1. V3Pd/a-HfO2 stack: ML-r2SCAN (remark: a learned potential made the glass; this method failed a lab check) effective gate work function φm,eff 3.9 eV
2. Zr3Sc2N (space group No. 83): ML-r2SCAN plasma frequency 2.5 eV
3. Sb2S (space group R-3m), (10-11) surface: ML-r²SCAN+rVV10 vacuum work function 4.7 eV
4. Mg3AgIn4 (space group No. 12): ML-r2SCAN plasma frequency 7.5 eV
5. SrMnNb3Ir4 (space group Pm-3n), Sr and Nb on each other's sites, charge: 0: ML-r2SCAN formation energy of a pair of neighbouring anti-site defects 2.6 eV
6. Ag2HgSiSe2Te2 (space group C2): ML-DD-r²SCANH with spin-orbit coupling predicted band gap 1.0 eV
7. amorphous AlSiON (26 at.% Al, 15.9 at.% Si, 32.5 at.% O and 25.6 at.% N): ML-r²SCAN+rVV10 (remark: a learned potential made the glass) elastic modulus (E) 182 GPa
8. Ag2Sc2Se3S (space group C2), interstitial Ag: an ML model of the study of a defect (r²SCAN+rVV10, against HSE06's band edges) (remark: further charges may be stable) ΔEf of the defect at midgap under optimal growth conditions for its formation 0.7 eV
9. Ti (space group I41/amd), dilute Hf solute: ML-r2SCAN solution energy relative to the elemental solute 0.2 eV
10. amorphous lanthanum zirconium hafnium oxide (La0.54Zr0.36Hf0.1O1.73): ML-r²SCAN+rVV10 (remark: a learned potential made the glass) elastic modulus (E) 101 GPa
11. TlBiO3 (space group No. 161): ML-r2SCAN high-frequency dielectric constant 6.5
12. ZnGa2NiTe2Mo (space group No. 156): ML-r2SCAN resistivity ρ at 300 K 70 μΩ cm
13. InSb (space group No. 186), substitutional tin on the indium site: ML-HSE06 (remark: further charges may be stable) (+1/0) charge transition level above the VBM 0.4 eV
14. Hf2Cu–aluminum nitride (0001) interface: ML-r2SCAN energy per unit interface area 1.6 J/m2
15. C10H8BrN (space group No. 14), nitrogen interstitial: ML-HSE06 (remark: further charges may be stable) (0/−1) charge transition level above the VBM 2.5 eV
16. VO2 (space group I4/m), (121) surface, from the bulk band edges: ML-HSE06 E_vac − E_VBM 7.3 eV